formula & space group & system & theory & electron band mass [m_0] \\
\hline
monoclinic Cs$_3$K$_3$Nb$_2$I$_{28}$ & P2/m & - & ML-r2SCAN+rVV10 & 3.4 \\
monoclinic Rb$_2$TcC$_2$ & C2/m & - & ML-DFT-r2SCAN & 0.97 \\
SmGa4Bi3S12 & Cc & - & ML-r2SCAN+rVV10 & 1.12 \\
monoclinic Si$_{11}$H$_{14}$Cl$_2$O & P2$_1$ & - & ML-r2SCAN+rVV10 & 2.05 \\
MgTi3Ga6Ni2O18 & C2/m & - & ML-DFT-r2SCAN & 1.83 \\
NaBaYBr6 & P-31c & - & ML-r2SCAN+rVV10 & 4.6 \\
monoclinic CaHf$_3$Mg$_2$In$_6$O$_{18}$ & P2$_1$/m & - & ML-DFT-r2SCAN & 0.37 \\
KZnI3 & Cmc21 & - & ML-r2SCAN+rVV10 & 0.45 \\
CdH2Se2O8 & P321 & - & ML-r2SCAN, without spin-orbit coupling, over all directions & 0.49 \\
tetragonal Rb$_2$OsCl$_5$F & I4mm & - & ML-r2SCAN+rVV10 & 22.8 \\
ScZn3As3 & Ama2 & - & ML-DFT-r2SCAN & 0.57 \\
monoclinic SrCa$_2$In$_2$As$_4$ & C2/c & - & ML-r2SCAN+rVV10 & 0.215 \\
BaInF5 & P212121 & - & ML-DFT-r2SCAN & 0.61 \\
cubic KSi$_4$Te$_3$HSe$_9$ & P23 & - & ML-r2SCAN+rVV10 & 3.0 \\
V3Fe4PO16 & P63mc & - & ML-DFT-r2SCAN & 10.7 \\
orthorhombic Tl$_2$BeF$_4$ & Pnma & carriers: electrons & ML-HSE06 with spin-orbit coupling where it matters, over all directions & 0.70 \\
K6In3BSe9 & P-1 & - & ML-r2SCAN+rVV10 & 0.34 \\
monoclinic Cs$_2$Sc$_2$PaS$_6$ & C2/m & - & ML-r2SCAN+rVV10 & 1.20 \\
tetragonal Rb$_3$NiO$_2$ & P4$_2$/mnm & - & ML-DFT-r2SCAN & 6.3 \\
monoclinic LaTa$_2$O$_5$N & Pc & - & ML-DFT-r2SCAN & 1.12 \\
Ca4Hf3Cu12Pt2O20 & P-6c2 & - & ML-DFT-r2SCAN & 1.62 \\
Rb2FeIN6 & I4/mmm & - & ML-r2SCAN+U & 2.70 \\
triclinic C$_{15}$H$_{16}$N$_2$O$_5$S & P$\bar{1}$ & - & ML-r2SCAN+rVV10 & 8.4 \\
orthorhombic BaLa$_4$In$_4$TiO$_{15}$ & Cmmm & - & ML-r2SCAN+U & 1.05 \\
Sr2Mg3S5 & I4/mmm & - & ML-DFT-r2SCAN & 0.47 \\
monoclinic CsTl$_2$AcI$_6$ & P2$_1$ & - & ML-r2SCAN+rVV10 & 1.18 \\
CaNi9O10 & P4/mmm & - & ML-r2SCAN+U & 0.81 \\
monoclinic Cs$_2$NpO$_2$F$_4$ & C2/m & - & ML-DFT-r2SCAN & 24.5 \\
trigonal Ta$_2$I$_3$Br$_4$Cl & P$\bar{3}$ & - & ML-r2SCAN+rVV10 & 3.8 \\
monoclinic Ba$_2$Te$_3$O$_{10}$ & C2/m & - & ML-DFT-r2SCAN & 0.90 \\
monoclinic NVHf$_2$F$_{11}$ & P2$_1$ & - & ML-r2SCAN+U & 25.8 \\
Rb2PaF4Br2 & C2/m & - & ML-r2SCAN+rVV10 & 9.4 \\